This document contains no calculations or measurements, only machine-learned estimates of what each named method would give. Some random noise has been added.

For the binding energy (neutral pair relative to its separate neutral parts, positive if bound) of the first-neighbour pair formed by a single Pd interstitial and In substituting for Ge in germanium, ML-HSE06 yields 1.1 eV.
Modelling the defect in silicon made by adding an interstitial Na atom to the dopant-decorated vacancy Se4V with ML-HSE06, one finds that the trap binding energy (last interstitial only, all species neutral, positive if trapped) is 2.0 eV.
For the interstitial trapping energy (energy before capture minus energy after, neutral charge states throughout) of the complex formed when one Pt atom in an interstitial position joins a complex of one vacancy and four As on adjoining lattice sites in germanium, ML-HSE06 yields about 2.2 eV.
For the Mg_Ge substitutional defect adjacent to a single O interstitial in SiGe, ordered as zinc blende (the real alloy is random), the neutral-pair binding energy (positive when the pair is more stable than its separate neutral parts) at the ML-HSE06 level of theory is 1.6 eV.
The ML-HSE06 number for the stepwise interstitial binding energy of Cr at an interstitial site bound to a cluster of two Se substituted next to a vacancy in silicon (remark: all defects neutral) is 2.4 eV.
Next is the Nb_i defect and substitutional Mn on the Ge site on neighbouring sites in germanium, where ML-HSE06 puts the neutral-pair binding energy at about 2.7 eV.
When S at an interstitial site added to a dopant-vacancy complex of composition B4V in Ge (remark: all defects neutral) is treated with ML-HSE06, the incremental interstitial binding energy is 4.7 eV.
What does ML-HSE06 give for the defect binding energy (pair and separate parts all uncharged, positive means bound) of SiGe (F-43m) containing one Sc atom in an interstitial position and Cr at an interstitial site as nearest neighbours? 0.86 eV.
